Surrogate-model predictions

Formula & Theory & Remark & Work of separation [J/m²] \\
\hline
R-3c Ti2O3(0001) on R-3 ZnGeO3(0001) & ML-r2SCAN+rVV10 & this method failed a lab check: work of separation & 2.77 \\
film of CuCl(100) (F-43m) on ZrO2(100) (P4_2/nmc) & ML-r2SCAN+rVV10 & - & 0.8 \\
film of Nb3Ge(100) (Pm-3n) on RbDyO2(10-14) (R-3m) & ML-r2SCAN+rVV10 & this method failed a lab check: work of separation & 1.68 \\
Pb(111) on Nb2O5(111) & ML-r2SCAN+rVV10 & this method failed a lab check: a work of adhesion's change between two substrates & 0.43 \\
P21/c ZrO2(110) on P-3m1 ZrS2(0001) & ML-r2SCAN+rVV10 & - & 0.49 \\
Re(0001) on rutile-type GeO2(101) & ML-r2SCAN+rVV10 & this method failed a lab check: a work of adhesion's change between two substrates & 2.2 \\
P6222 NbGe2(10-11) on P6/mmm TiB2(10-11) & ML-r2SCAN+rVV10 & - & 2.7 \\
film of TiNiSn(110) (F-43m) on SrCuAs(10-12) (P6_3/mmc) & ML-r2SCAN+rVV10 & - & 2.21 \\
film of ThSe(100) (Fm-3m) on MoTe2(0001) (P6_3/mmc) & ML-r2SCAN+rVV10 & this method failed a lab check: work of separation & 0.66 \\
film of Ba3P4(010) (Fdd2) on UO3(100) (Pm-3m) & ML-r2SCAN+rVV10 & - & 1.2 \\
film of Sb2Te(0001) (P-3m1) on Fe2B(001) (I4/mcm) & ML-r2SCAN+rVV10 & - & 2.12 \\
film of TaTe4(100) (P4/mcc) on ThNi2(0001) (P6/mmm) & ML-r2SCAN+rVV10 & - & 1.84 \\
Pm-3m LaCd(110) on I4/mmm Mn2Au(001) & ML-r2SCAN+rVV10 & - & 2.37 \\
film of YTaO4(010) (P2/c) on RbHoS2(0001) (R-3m) & ML-r2SCAN+rVV10 & - & 0.21 \\
film of ScAl3(100) (Pm-3m) on MoN(10-10) (P6_3mc) & ML-r2SCAN+rVV10 & - & 3.43 \\
Au(001) on diamond-type C(001) & ML-r2SCAN+rVV10 & this method failed its lab check & 2.25 \\
film of ScB2(0001) (P6/mmm) on LaAlO3(01-12) (R-3c) & ML-r2SCAN+rVV10 & this method failed a lab check: work of separation & 2.01 \\
film of SmRh(100) (Pm-3m) on Co2FeAl(111) (Fm-3m) & ML-r2SCAN+rVV10 & - & 4.43 \\
Pnnm NiSb2(010) on P63mc MgTe(11-20) & ML-r2SCAN+rVV10 & this method failed a lab check: work of separation & 0.42 \\
film of TiN(100) (Fm-3m) on Y3Ge4(001) (Cmcm) & ML-r2SCAN+rVV10 & - & 1.14 \\
I-4 ZnGa2Te4(100) on I4/mmm Ba4Sb2O(001) & ML-r2SCAN+rVV10 & - & 0.38 \\
film of Nb4N5(100) (I4/m) on KAs(001) (P2_12_12_1) & ML-r2SCAN+rVV10 & this method failed a lab check: work of separation & 0.73 \\
film of HoMg(100) (Pm-3m) on ZnCN2(110) (I-42d) & ML-r2SCAN+rVV10 & this method failed a lab check: work of separation & 1.89 \\
film of Ni3C(10-14) (R-3c) on FePt(101) (P4/mmm) & ML-r2SCAN+rVV10 & - & 3.79 \\
film of TiRu(110) (Pm-3m) on PtAl(110) (P2_13) & ML-r2SCAN+rVV10 & - & 3.86 \\
Ba(110) on Na2O(111) & ML-r2SCAN+rVV10 & this method failed a lab check: a work of adhesion's change between two substrates & 0.42 \\
film of LaTe(100) (Fm-3m) on SmRh(110) (Pm-3m) & ML-r2SCAN+rVV10 & - & 1.47 \\
film of RbI(110) (Fm-3m) on RbDyO2(10-14) (R-3m) & ML-r2SCAN+rVV10 & - & 0.35 \\
P42/mnm RuO2(101) on Pm-3m NiAl(111) & ML-r2SCAN+rVV10 & - & 3.36 \\
film of TmNiSb(110) (F-43m) on C(111) (Fd-3m) & ML-r2SCAN+rVV10 & - & 3.15 \\
film of Zr5Te4(110) (I4/m) on BaTe3(001) (P-42_1m) & ML-r2SCAN+rVV10 & this method failed a lab check: work of separation & 0.78 \\
film of VB2(10-12) (P6/mmm) on ZnCr2O4(100) (Fd-3m) & ML-r2SCAN+rVV10 & this method failed a lab check: work of separation & 3.69 \\